# Machine-learning estimates for materials that may not exist (not simulated directly)

ML-r2SCAN+rVV10 gives Ta6NbPdSe (Pm) a mass density of 14.2 g/cc.